Estimated by a model fitted to DFT

ZrO2 (P21/c), interstitial Zn diffusion, monoclinic, charge 0 | ML-estimated r2SCAN | rate-limiting migration barrier 2.2 eV
3C-SiC (F-43m), 1NN complex of a single Mg atom replacing Si with the As_C substitutional defect | ML-predicted HSE06 | pair binding energy (As_C(+1) + Mg_Si(-2) → As_C–Mg_Si(-1)) 1.21 eV
baddeleyite-type hafnium dioxide, defect pair of P on the O site and vanadium in an interstitial position | ML-predicted HSE (remark: shallow levels aren't counted) | trap depth Ec − Et (0/-) 1.27 eV